A fitted model's guesses for materials that may not exist (not first-principles results):

We ran ML-r2SCAN meta-GGA on Sc4CoNi2 [P42/nnm] and found that its intrinsic resistivity at 300 K is 20 uOhm cm.
When CdZr₃O [#63] is calculated with ML-r2SCAN meta-GGA, the intrinsic resistivity at 300 K is 49 uOhm cm.
When U₂ZrGe₉N₁₂ [#38] is calculated with ML-r2SCAN meta-GGA, the intrinsic resistivity at 300 K is 67 uOhm cm.
When Cu₂BaGe₂ [#139] is calculated with ML-r2SCAN meta-GGA, the intrinsic resistivity at 300 K is 21 uOhm cm.
We ran ML-r2SCAN meta-GGA on BaHo5Sn2 [Immm] and found that its intrinsic resistivity at 300 K is 118 uOhm cm.
We ran ML-r2SCAN meta-GGA on GaAu₃ [#221] and found that its intrinsic resistivity at 300 K is 15 uOhm cm.
When In35Re2W8 [Cmmm] is calculated with ML-r2SCAN meta-GGA, the intrinsic resistivity at 300 K is 101 uOhm cm.
When La3Rh [P321] is calculated with ML-r2SCAN meta-GGA, the intrinsic resistivity at 300 K is 265 uOhm cm.
We ran ML-r2SCAN meta-GGA on Ga₃Y₄Ge [#25] and found that its intrinsic resistivity at 300 K is 54 uOhm cm.
We ran ML-DFT (PBEsol) on CrV₃Ge₁₆ [#5] and found that its intrinsic resistivity at 300 K is 124 uOhm cm.
When La₂Al₂Ba₃ [#71] is calculated with ML-r2SCAN meta-GGA, the intrinsic resistivity at 300 K is 170 uOhm cm.
When PtSrB₃ [#107] is calculated with ML-r2SCAN meta-GGA, the intrinsic resistivity at 300 K is 31 uOhm cm.
When CuLa₂ [#62] is calculated with ML-r2SCAN meta-GGA, the intrinsic resistivity at 300 K is 156 uOhm cm.
When Pr10Ni3Te3 [P-62m] is calculated with ML-r2SCAN meta-GGA, the intrinsic resistivity at 300 K is 195 uOhm cm.
When Zr₂B₂N [#166] is calculated with ML-DFT (PBEsol), the intrinsic resistivity at 300 K is 10 uOhm cm.
We ran ML-DFT (PBEsol) on ScZr [#225] and found that its intrinsic resistivity at 300 K is 52 uOhm cm.